Estimates, from a fitted model

compound | ML-estimated direct gap [electron volts]
Zr3AlN5 is 2.13
Fe2.76Ti0.042Zr0.028O4 [Fd-3m, #227] is 1.85
ZnGa1.4Bi0.6O4 [Fd-3m] is 4.08
CsEuAsS4 is 1.34
Nd2I3N is 2.92
GeS0.2Se0.8 is 1.26
Cd0.91Fe0.09O is 1.71
GeSe0.95S0.05 is 1.21
Cs2AgBiBr5.28I0.72 is 2.52
GaP0.89Bi0.11 is 1.60
MnSe2O4 is 3.38
Al0.52Ga0.48As is 2.10
CuSbIr2S8 is 1.24
LaMoN3 is 1.91
Cs2AgBiBr2.45I3.55 is 2.20
FeFCl2 is 2.71
Rb2In2SeO3 is 2.84
TaTl3Se4 is 2.23
NdO2 is 5.29
NaMgP is 2.39
CuIn4S7 is 1.62
Y2ZnS4 is 2.63
GeS0.95Se0.05 is 1.58
Li2PdAs2 [Cmcm] is 1.06
CsHoTe2 is 2.57
Cs2La3MoSeN3 is 0.99
AgIn0.98Sn0.02O2 [R-3m, #166] is 2.98
InSeCl is 3.10
B6Cl is 3.25
NbAg3Se4 is 2.43
CrSnTe3 is 0.80
Cs2AgBiBr4F2 [Fm-3m, #225] is 3.07